Values estimated by a neural network for possibly hypothetical materials (not calculations).

ML-DFT (r2SCAN) run on Sc2MgRh4Zn (R-3m) finished: lowest plasmon = 12.3 eV
ML-DFT (r2SCAN) run on RhPdSb (P4/nmm) finished: lowest plasmon = 16.4 eV